# Predictions of a model fitted to DFT for materials that may not exist

With ML-r²SCAN, we obtain for tetragonal Hf₃Mn₂Cu [P4/mmm, No. 123] a reflectance (λ = 650 nm) of 50.3 %. With ML-r²SCAN, we obtain for orthorhombic Ca₄Cu₃Au [Pmm2, No. 25] a reflectance (λ = 650 nm) of 64.5 %. Calculations on monoclinic ZrNiSc₃ [P2/m, No. 10] with ML-r²SCAN yield a reflectance (λ = 650 nm) of 54.1 %. With ML-r²SCAN, we obtain for monoclinic Sc₆GaTe₂P₂S [C2/m, No. 12] a reflectance (λ = 650 nm) of 37.4 %. With ML-r²SCAN, we obtain for Sc3GaAl3 [C2/m] a reflectance (λ = 650 nm) of 52.1 %. Calculations on hexagonal YNiIn [P6̄2m, No. 189] with ML-r²SCAN yield a reflectance (λ = 650 nm) of 51.8 %. With ML-r²SCAN, we obtain for rhombohedral Y₂Ga₂S [R3̄m, No. 166] a reflectance (λ = 650 nm) of 47.8 %. Calculations on rhombohedral TbY₃Al₈ [R3m, No. 160] with ML-r²SCAN yield a reflectance (λ = 650 nm) of 61.5 %. With ML-r²SCAN, we obtain for monoclinic La₃AlGa₃Si₂ [P2/m, No. 10] a reflectance (λ = 650 nm) of 56.2 %. With ML-r²SCAN, we obtain for hexagonal Sc₅P₆Zn [P6₃/mcm, No. 193] a reflectance (λ = 650 nm) of 41.1 %. With ML-r²SCAN+rVV10, we obtain for cubic HfZr₆Se₈ [Fm3̄m, No. 225] a reflectance (λ = 650 nm) of 62.5 %. With ML-r²SCAN, we obtain for tetragonal Pd₅Bi₄Pt [P4/mmm, No. 123] a reflectance (λ = 650 nm) of 67.2 %. Calculations on tetragonal Ca₂YGaN [P4/mmm, No. 123] with ML-r²SCAN yield a reflectance (λ = 650 nm) of 30.6 %. Calculations on tetragonal Nb₃Sb₂ [P4/mbm, No. 127] with ML-r²SCAN yield a reflectance (λ = 650 nm) of 53.8 %. Calculations on rhombohedral Ca₃Nb₃Ge₂Pt₂₈ [R3m, No. 160] with ML-r²SCAN yield a reflectance (λ = 650 nm) of 60.4 %. Calculations on orthorhombic La₈Nb₃TlSn₄S₁₃ [Pmm2, No. 25] with ML-r²SCAN+rVV10 yield a reflectance (λ = 650 nm) of 35.5 %.